Surrogate-model predictions

When tetragonal SrGa$_{4}$ (101) covered by tetragonal Mo$_{3}$B$_{2}$ (201) is calculated with surrogate r²SCAN+rVV10, the work of separation is 2.84 J/m².
We ran surrogate r²SCAN+rVV10 on cubic Al (111) covered by cubic MgAg (100) and found that its work of separation is 2.02 J/m².